Rough figures, taken from calculations and perturbed at random

Within approximate r2SCAN, migration of interstitial P in YF3 (Pnma) (orthorhombic, charge +5) (remark: 1 of the search's elastic bands or relaxations gave no result, which could hide a lower path) is found to have a migration energy (along [0 1 0]) of 3.03 eV.
Within approximate HSE06, Ti_Zn + V_Zn complex, q = 0 in zinc-blende ZnSe is found to have a migration enthalpy (in all three dimensions) of 0.89 eV.
O in interstitial configuration in charge state -2 in BN (P63/mmc) (hexagonal) was studied in approximate r2SCAN, where its hopping barrier for long-range diffusion (within the (0 0 1) plane) equals 0.07 eV.
Within approximate r2SCAN, migration of interstitial silicon in BAs (F-43m) (zinc-blende, charge 0) is found to have a migration barrier (in all three dimensions) of 1.91 eV.
Within approximate HSE06, Be substituting Al and migrating via a Al vacancy with charge -4 in AlAs (F-43m) (zinc-blende) (remark: The guest and the vacancy have formal charges of one sign, so they may repel, and be kept together only by the definition) is found to have an energy barrier for diffusion (excluding formation) (in all three dimensions) of 2.09 eV.
The As interstitial in charge state +3 in MgO (Fm-3m) (rock-salt) was studied in approximate HSE06, where its migration energy (in all three dimensions) equals 1.41 eV.
Zn(i), q = +2 in TiO2 (anatase) was studied in approximate r2SCAN, where its long-range migration barrier (in all three dimensions) equals 0.18 eV.
The -2 state of Sn on Sc moving with a neighbouring V_Sc in Sc2O3 (Ia-3) (bixbyite) was studied in approximate r2SCAN, where its rate-limiting migration barrier (in all three dimensions) equals 2.96 eV.
Within approximate r2SCAN, Br atom at an interstitial site in charge state +1 in WS2 (P63/mmc) (bulk 2H) is found to have a hopping barrier for long-range diffusion (within the (0 0 1) plane) of 0.66 eV.
Within approximate r2SCAN, the +3 state of interstitial Ga atoms in ZrSiO4 (I41/amd) (zircon-type) is found to have a migration barrier (along [0 0 1]) of 0.31 eV.
Within approximate r2SCAN, As interstitial in the -1 charge state in zinc-blende CdTe is found to have an energy barrier for diffusion (excluding formation) (in all three dimensions) of 0.4 eV.
Mn_int carrying total charge +3 in SrTiO3 (I4/mcm) (tetragonal, unpaired electrons: 4) was studied in approximate HSE06, where its migration barrier (in all three dimensions) equals 1.17 eV.
Diffusing Mg interstitials with charge +2 in ZnTe (F-43m) (zinc-blende) was studied in approximate HSE06, where its migration barrier (in all three dimensions) equals 0.6 eV.
Within approximate r2SCAN, the +2 state of interstitial Mo in θ-Al2O3 (unpaired electrons: 2) is found to have a migration barrier (along [0 1 0]) of 1.1 eV.
Interstitially diffusing S carrying total charge 0 in GeO2 (P42/mnm) (rutile) was studied in approximate HSE06, where its diffusion barrier (along [0 0 1]) equals 0.66 eV.